Estimated by a model fitted to DFT

estimated r2SCAN+rVV10 gives a LaTe(100) (Fm-3m)/Hf2Si(001) (I4/mcm) stack a work of separation of 1.81 J m⁻².
estimated r2SCAN+rVV10 gives an AlP(110) (F-43m)/Ca3SiO(100) (Pnma) stack a work of separation of 1.17 J m⁻².
estimated r2SCAN+rVV10 predicts that P63/mmc Cd(10-11) on Cmcm ZrSi(010) has a work of separation of 1.84 J m⁻².
estimated r2SCAN+rVV10 predicts that Fm-3m TaN(100) on Pm-3m ScPt(111) has a work of separation of 2.12 J m⁻².
estimated r2SCAN+rVV10 predicts that Pm-3n V3Sn(111) on I4/mmm Pt2Si(101) has a work of separation of 4.21 J m⁻².
estimated r2SCAN+rVV10 predicts that a LaCu2(0001) (P6/mmm)/NiSb2(010) (Pnnm) stack has a work of separation of 2.11 J m⁻².
estimated r2SCAN+rVV10 predicts that a TlBiS2(10-14) (R-3m)/ZnSnSb2(110) (I-42d) stack has a work of separation of 0.65 J m⁻².
estimated r2SCAN+rVV10 predicts that Pm-3m LuMg(111) on P63/mmc SrAgP(10-10) (remark: this method failed a lab check: work of separation) has a work of separation of 1.87 J m⁻².